Rough figures, taken from calculations and perturbed at random

Calculations on the Cl_C-Ga_Si pair in 4H-SiC [P63mc] with approximate HSE06 yield a binding energy associated with Cl_C(0) + Ga_Si(-1) → Cl_C–Ga_Si(-1) of 0.93 eV.

Calculations on the Al-on-Si substitution next to a vacancy left by a missing O atom in α-quartz SiO2 with approximate HSE06 yield a E_B (neutral) of 2.19 eV.

Calculations on S in place of one O atom next to a missing O atom in baddeleyite-type HfO2 with approximate HSE06 (remark: S_O–v_O(+8) is lower with its parts further apart; S_O–v_O(+8) has rearranged away from the named sites; S_O–v_O(+8) may not be converged; the host may rearrange around S_O–v_O(+8); the host may rearrange around S_O(+6); S_O(+6) may not be converged; a level of S_O–v_O may be missing) yield a binding energy associated with S_O(+6) + v_O(+2) → S_O–v_O(+8) of -1.92 eV.

Calculations on the Al_Si-B_Si pair in β-Si3N4 with approximate HSE06 (remark: the host may rearrange around Al_Si–B_Si(+1)) yield a binding energy (positive if they attract) (Fermi level at the valence band's top) of 1.34 eV.